Approximate values from a learned model for known or invented materials:

With ML-r²SCAN, we obtain for Tl and Co on each other's sites in TlCo3O6 (C2/m) (charge: 0) a formation energy of a close antisite pair of 3.2 eV. Calculations on one rubidium and one cesium atom with their lattice sites swapped in ordered Cs$_{0.5}$Rb$_{0.5}$Bi (P2$_1$/c) (charge: 0) with ML-r²SCAN yield a formation energy of a close antisite pair of 0.1 eV. With ML-r²SCAN, we obtain for one iron and one tin atom with their lattice sites swapped in Fe$_3$Sn (P6$_3$/mmc) (charge: 0) a formation energy of a close antisite pair of 1.9 eV. With ML-r²SCAN, we obtain for one aluminum and one niobium atom with their lattice sites swapped in Nb$_3$Al$_2$C (P4$_1$32) (charge: 0) a formation energy of a close antisite pair of 2.8 eV. With ML-r²SCAN, we obtain for one rhodium and one palladium atom with their lattice sites swapped in Sr$_2$Rh$_3$Pd$_5$ (Ibam) (charge: 0) a formation energy of a close antisite pair of 0.0 eV. Calculations on one tungsten and one vanadium atom with their lattice sites swapped in VWMo (P3m1) (charge: 0) with ML-r²SCAN yield a formation energy of a close antisite pair of 0.1 eV. Calculations on In and Mg on each other's sites in MgIn5 (P4/mmm) (charge: 0) with ML-r²SCAN yield a formation energy of a close antisite pair of 0.2 eV. With ML-r²SCAN, we obtain for one cobalt and one germanium atom with their lattice sites swapped in ScCo$_4$Ge$_2$ (P4$_2$/mnm) (charge: 0) a formation energy of a close antisite pair of 1.2 eV. With ML-r²SCAN, we obtain for Nb and Sb on each other's sites in Nb4SbS8 (P63/mmc) (charge: 0) a formation energy of a close antisite pair of 2.8 eV. Calculations on Sr and Au on each other's sites in SrAu2P (I-4m2) (charge: 0) with ML-r²SCAN yield a formation energy of a close antisite pair of 2.7 eV. Calculations on one aluminum and one tantalum atom with their lattice sites swapped in TaAlCr (Pnma) (charge: 0) with ML-r²SCAN yield a formation energy of a close antisite pair of 1.3 eV. With ML-r²SCAN, we obtain for Si and Ir on each other's sites in ScSi8GeIr6 (Pm-3m) (charge: 0) a formation energy of a close antisite pair of 1.6 eV. Calculations on a pair of Ti_As and As_Ti antisite defects in monoclinic As1 Ba2 S40 Ti19 V1 (Pm) (charge: 0) with ML-r²SCAN yield a formation energy of a close antisite pair of 1.0 eV. Calculations on one nickel and one silicon atom with their lattice sites swapped in Ni$_2$Si (I4/mmm) (charge: 0) with ML-r²SCAN yield a formation energy of a close antisite pair of 2.3 eV. With ML-r²SCAN, we obtain for one zirconium and one lead atom with their lattice sites swapped in ZrNb$_2$Pb$_2$O$_9$ (I4/m) (charge: 0) a formation energy of a close antisite pair of 2.0 eV. Calculations on Mg and W on each other's sites in Mg3WO6 (R3) (charge: 0) with ML-r²SCAN yield a formation energy of a close antisite pair of 3.3 eV. With ML-r²SCAN, we obtain for Y and Te on each other's sites in Y3Hf3CoTe2 (P-62m) (charge: 0) a formation energy of a close antisite pair of 2.9 eV. With ML-r²SCAN, we obtain for Nb and Si on each other's sites in Nb5Si3 (P63/mcm) (charge: 0) a formation energy of a close antisite pair of 3.9 eV. With ML-r²SCAN+U, we obtain for one nickel and one carbon atom with their lattice sites swapped in Ni$_2$CO$_4$ (I4$_1$22) (charge: 0) a formation energy of a close antisite pair of 4.1 eV. With ML-r²SCAN, we obtain for one aluminum and one oxygen atom with their lattice sites swapped in AlW$_4$N$_7$O$_3$ (Cmmm) (charge: 0) a formation energy of a close antisite pair of 7.2 eV. Calculations on one cadmium and one zinc atom with their lattice sites swapped in TiCd$_3$Zn$_{12}$ (P4/mmm) (charge: 0) with ML-r²SCAN yield a formation energy of a close antisite pair of -0.2 eV. With ML-r²SCAN+rVV10, we obtain for one germanium and one mercury atom with their lattice sites swapped in GeHgTe$_3$ (P2/m) (charge: 0) a formation energy of a close antisite pair of 0.3 eV. With ML-r²SCAN, we obtain for one gallium and one magnesium atom with their lattice sites swapped in Mg$_4$Ir$_2$GaSi (P$\bar{6}$m2) (charge: 0) a formation energy of a close antisite pair of 0.7 eV. Calculations on one gallium and one lutetium atom with their lattice sites swapped in LuGa$_2$ (I4$_1$/amd) (charge: 0) with ML-r²SCAN yield a formation energy of a close antisite pair of 3.4 eV. With ML-r²SCAN, we obtain for Cu and Ga on each other's sites in MgCu2Ga (Fm-3m) (charge: 0) a formation energy of a close antisite pair of 0.5 eV. With ML-r²SCAN, we obtain for one boron and one manganese atom with their lattice sites swapped in UMn$_2$B$_6$ (Immm) (charge: 0) a formation energy of a close antisite pair of 4.7 eV. Calculations on Ge and Sc on each other's sites in Sc6Ge4O17 (P2/c) (charge: 0) with ML-r²SCAN yield a formation energy of a close antisite pair of 1.9 eV. Calculations on one germanium and one zirconium atom with their lattice sites swapped in Zr$_4$Fe$_3$Ge$_2$Rh$_2$ (I4/mcm) (charge: 0) with ML-r²SCAN yield a formation energy of a close antisite pair of 2.0 eV. Calculations on one cobalt and one strontium atom with their lattice sites swapped in Sr$_2$CoAl (F$\bar{4}$3m) (charge: 0) with ML-r²SCAN yield a formation energy of a close antisite pair of 2.6 eV. With ML-r²SCAN, we obtain for one aluminum and one germanium atom with their lattice sites swapped in Hf$_5$AlGe$_2$ (I4/mcm) (charge: 0) a formation energy of a close antisite pair of 0.4 eV. With ML-r²SCAN, we obtain for S and Se on each other's sites in Sc30As15Se10S3I2 (C222) (charge: 0) a formation energy of a close antisite pair of -0.1 eV. Calculations on one nickel and one tungsten atom with their lattice sites swapped in WNiP (P$\bar{6}$2m) (charge: 0) with ML-r²SCAN yield a formation energy of a close antisite pair of 0.8 eV.